Estimated by a model fitted to DFT

According to ML-estimated HSE06, Cu migration by the interstitial mechanism in Sc2O3 (Ia-3) (bixbyite, charge +1) has a migration barrier of 0.83 eV.